# Neural-network predictions for materials that may not exist (not simulated directly)

Mg3Be on an a-SiO2 substrate | ML-r²SCAN (remark: a learned potential made the glass) | unrelaxed work of separation: 1.23 J/m²
largely disordered Mo3Sr on an a-HfSiO4 substrate, with 7 interfacial O atoms per nm² | ML-r²SCAN (remark: a learned potential made the glass) | unrelaxed work of separation: 2.24 J/m²